# ML estimates (not calculations)

We ran ML-r²SCAN with HSE06 band edges on a Ni-on-Cd substitution (NiCd) in ordered Hg$_{0.5}$Cd$_{0.5}$O (space group R$\bar{3}$m) (remark: further charges may be stable) and found that its transition level above valence band (+1/0) is 0.77 eV.
When a Ni-on-In substitution (NiIn) in In$_{2}$TiO$_{5}$ (space group Pnma) is calculated with ML-r²SCAN with HSE06 band edges (remark: further charges may be stable), the transition level above valence band (+1/0) is 1.29 eV.
We ran ML-r²SCAN+rVV10 with HSE06 band edges on a Si-on-Mo substitution (SiMo) in MoS$_{2}$ (space group P6$_{3}$/mmc) (remark: further charges may be stable) and found that its transition level above valence band (+1/0) is 0.03 eV.
We ran ML-DD-RSH-CAM on the N self-interstitial (N$_{\mathrm{i}}$) in Zr$_{8}$ON$_{10}$ (space group R$\bar{3}$m) (remark: further charges may be stable) and found that its transition level above valence band (+1/0) is 1.02 eV.
When a Fe-on-Cu substitution (FeCu) in Cu$_{2}$SiS$_{3}$ (space group Cc) is calculated with ML-DD-RSH-CAM (remark: further charges may be stable), the transition level above valence band (+1/0) is 2.06 eV.
We ran ML-r²SCAN with HSE06 band edges on H at an interstitial site (H$_{\mathrm{i}}$) in RuMo$_{2}$Se$_{4}$ (space group P$\bar{1}$) (remark: further charges may be stable) and found that its transition level above valence band (+1/0) is 0.86 eV.
When the O self-interstitial (O$_{\mathrm{i}}$) in Cs$_{2}$Bi$_{2}$Al$_{2}$O$_{7}$ (space group P$\bar{3}$m1) is calculated with ML-r²SCAN with HSE06 band edges (remark: further charges may be stable), the transition level above valence band (+1/0) is 0.89 eV.
We ran ML-hybrid DFT (HSE06) on the S self-interstitial (S$_{\mathrm{i}}$) in Mg$_{3}$CrSe$_{3}$S (space group Cm) (remark: further charges may be stable) and found that its transition level above valence band (+1/0) is 0.09 eV.
We ran ML-r²SCAN with HSE06 band edges on Cr on the N site (CrN) in CaCrGeN$_{3}$ (space group Fm$\bar{3}$m) (remark: further charges may be stable) and found that its transition level above valence band (+1/0) is 1.26 eV.
We ran ML-r²SCAN with HSE06 band edges on a N-on-O substitution (NO) in CaP$_{2}$O$_{6}$ (space group Cc) (remark: further charges may be stable) and found that its transition level above valence band (+1/0) is 0.40 eV.
When a S-on-F substitution (SF) in BaF$_{2}$ (space group Pnma) is calculated with ML-r²SCAN with HSE06 band edges (remark: further charges may be stable), the transition level above valence band (+1/0) is 3.17 eV.
We ran ML-DD-RSH-CAM on the Li_i defect in Li2HgGeO4 (space group No. 121) (remark: further charges may be stable) and found that its transition level above valence band (+1/0) is 3.86 eV.
When an O vacancy defect (VO) in RbYO$_{2}$ (space group R$\bar{3}$m) is calculated with ML-r²SCAN with HSE06 band edges (remark: further charges may be stable), the transition level above valence band (+1/0) is 4.26 eV.
We ran ML-hybrid DFT (HSE06) on a H vacancy defect (VH) in AgHF$_{2}$ (space group I4/mcm) (remark: further charges may be stable) and found that its transition level above valence band (+1/0) is 0.27 eV.
We ran ML-hybrid DFT (HSE06) on H at an interstitial site (H$_{\mathrm{i}}$) in CdSnSbP (space group Cc) (remark: further charges may be stable) and found that its transition level above valence band (+1/0) is 0.57 eV.
When a F-on-S substitution (FS) in Ca$_{3}$B$_{2}$S$_{6}$ (space group C2/c) is calculated with ML-r²SCAN with HSE06 band edges (remark: further charges may be stable), the transition level above valence band (+1/0) is 2.52 eV.
We ran ML-hybrid DFT (HSE06) on a W-on-vanadium substitution (W$_{\mathrm{V}}$) in CaV$_{2}$O$_{6}$ (space group C2/m) (remark: further charges may be stable) and found that its transition level above valence band (+1/0) is 3.37 eV.
When the Bi self-interstitial (Bi$_{\mathrm{i}}$) in NaBiS$_{2}$ (space group C2/c) is calculated with ML-r²SCAN with HSE06 band edges (remark: further charges may be stable), the transition level above valence band (+1/0) is 1.27 eV.
We ran ML-r²SCAN with HSE06 band edges on Nb on Ti's site in Ca2ZrTiSi2O10 (space group P-1) (remark: further charges may be stable) and found that its transition level above valence band (+1/0) is 3.94 eV.
We ran ML-hybrid DFT (HSE06) on a Cu-on-Mg substitution (Cu$_{\mathrm{Mg}}$) in BaAg$_{2}$MgV$_{2}$O$_{8}$ (space group P$\bar{3}$) (remark: further charges may be stable) and found that its transition level above valence band (+1/0) is 0.52 eV.
When an In-on-Bi substitution (InBi) in BiB$_{3}$O$_{6}$ (space group P2$_{1}$/c) is calculated with ML-hybrid DFT (HSE06) (remark: further charges may be stable), the transition level above valence band (+1/0) is 0.65 eV.
We ran ML-hybrid DFT (HSE06) on a F-on-Se substitution (FSe) in RhLaSe (space group P2$_{1}$3) (remark: further charges may be stable) and found that its transition level above valence band (+1/0) is 0.78 eV.
We ran ML-r²SCAN with HSE06 band edges on a Mn-on-Sb substitution (MnSb) in double perovskite Sr$_{2}$YSbO$_{6}$ (remark: further charges may be stable) and found that its transition level above valence band (+1/0) is 0.93 eV.
When H at an interstitial site (H$_{\mathrm{i}}$) in ZnIn$_{2}$O$_{4}$ (space group Fd$\bar{3}$m) is calculated with ML-r²SCAN with HSE06 band edges (remark: further charges may be stable), the transition level above valence band (+1/0) is 2.92 eV.
We ran ML-hybrid DFT (HSE06) on a F-on-Se substitution (FSe) in BaB$_{2}$Se$_{4}$ (space group Cccm) (remark: further charges may be stable) and found that its transition level above valence band (+1/0) is 2.07 eV.
When a S vacancy defect (VS) in Li$_{2}$WS$_{4}$ (space group P$\bar{4}$2m) is calculated with ML-r²SCAN with HSE06 band edges (remark: further charges may be stable), the transition level above valence band (+1/0) is 0.91 eV.
We ran ML-r²SCAN+rVV10 with HSE06 band edges on an Al-on-Mg substitution (AlMg) in Mg$_{2}$HgSe$_{3}$ (space group Cc) (remark: further charges may be stable) and found that its transition level above valence band (+1/0) is 2.17 eV.
We ran ML-r²SCAN with HSE06 band edges on H at an interstitial site (H$_{\mathrm{i}}$) in SiC (space group P6$_{3}$mc) (remark: further charges may be stable) and found that its transition level above valence band (+1/0) is 2.06 eV.
We ran ML-hybrid DFT (HSE06) on Mg on the Cu site (MgCu) in CuMg$_{2}$GaS$_{4}$ (space group I$\bar{4}$) (remark: further charges may be stable) and found that its transition level above valence band (+1/0) is 2.95 eV.
We ran ML-r²SCAN with HSE06 band edges on a Ti-on-Al substitution (TiAl) in Al$_{2}$O$_{3}$ (space group Pna2$_{1}$) (remark: further charges may be stable) and found that its transition level above valence band (+1/0) is 4.18 eV.
When Ge vacancy in CaGe4O9 (space group P321) is calculated with ML-hybrid DFT (HSE06) (remark: further charges may be stable), the transition level above valence band (+1/0) is 2.29 eV.
We ran ML-hybrid DFT (HSE06) on a Si vacancy defect (VSi) in ordered CaMgGe$_{0.5}$Si$_{0.5}$ (space group P4mm) (remark: further charges may be stable) and found that its transition level above valence band (+1/0) is 0.45 eV.